According to ML-r²SCAN, glassy SiO$_{2}$-Y$_{2}$O$_{3}$-MgO (molar ratio 60.3:28.2:11.5) (remark: a learned potential made the glass) has a formation energy of -3.33 eV/atom.